{"compound": "Ba2NiAl4Ge3", "space_group": "P-4m2", "system": "interchange of one Ge atom and one Al atom, charge: 0", "method": "ML-r²SCAN", "energy to exchange two nearby atoms [eV]": 0.32}
{"compound": "fcc Ga", "system": "Rh at infinite dilution", "method": "ML-r²SCAN", "heat of solution from its element [eV]": -1.31}
{"compound": "monolayer WSe2 supported on HfTe2", "method": "ML-r2SCAN+rVV10", "unrelaxed work of separation [J/m²]": 0.26}
{"compound": "(100) CaY2Po4 surface", "space_group": "P2/c", "system": "from the bulk band edges", "method": "ML-r²SCAN", "ionization potential [eV]": 4.73}